{"formula": "tetragonal ZrOSe", "sg": "No. 129", "case": "temperature: 300", "xc": "ML-r²SCAN+rVV10", "isotropic average of the lattice thermal conductivity tensor at 300 K without isotopic disorder (phonon Boltzmann equation, r2SCAN meta-GGA) [W/(m·K)]": 15}
{"formula": "monoclinic InGeSiAs", "sg": "No. 4", "case": "for T = 300 K", "xc": "ML-r²SCAN+rVV10", "lattice thermal conductivity without isotope scattering [W/(m·K)]": 19}
{"formula": "SrAcH5", "sg": "P-1", "case": "at 300 K", "xc": "ML-r2SCAN", "lattice thermal conductivity without isotope scattering [W/(m·K)]": 5}
{"formula": "hexagonal CsVBr3", "sg": "No. 194", "case": "for T = 300 K", "xc": "ML-r²SCAN+U+rVV10", "lattice thermal conductivity without isotope scattering [W/(m·K)]": 1.2}